Neural-network predictions for possibly hypothetical materials (not first-principles results)

At the ML-HSE06 level, a N_O center in CuInO2 (copper indium oxide) (P63/mmc) (remark: further charges may be stable) shows a transition level above valence band (0/-1) of 0.56 eV.